Surrogate-model predictions

Formula & Symmetry & Case & Theory & Complex binding energy (Li$_{\mathrm{i}}^{+1}$ + Si$_{\mathrm{i}}^{-1}$ + e⁻ -> (Li$_{\mathrm{i}}$–Si$_{\mathrm{i}}$)$^{-1}$, energy cost of separating the pair) [eV] \\
\hline
diamond cubic Si & Fd$\bar{3}$m, no. 227 & Li$_{\mathrm{i}}$–Si$_{\mathrm{i}}$ pair & ML-estimated HSE06 hybrid DFT & 1.42 \\